Estimates, from a fitted model

Columns: ML-estimated Debye temperature [K]; ML-estimated volume per atom [Å³]; ML-estimated thermal conductivity k [W m⁻¹ K⁻¹]; ML-estimated highest Raman-active frequency [cm^-1]; ML-estimated Young's modulus [GPa]
Sr2CuSe3: 230 26.0 1.30 206 61
Ga5Cu: 310 17.28 48.3 245 100
MnGa0.75Fe2Si0.25: 428 12.09 7.5 336 210
Mn2.09Ir5V0.06B2 (P4/mbm): 301 12.32 10.6 503 270
InSbSe: 163 30.8 1.61 219 32
NiZr6As2: 347 19.47 13.0 258 180
TeC3Se2Cl7O: 145 25.2 0.90 1458 11
Zn0.3Co0.7: 392 11.91 43.8 284 170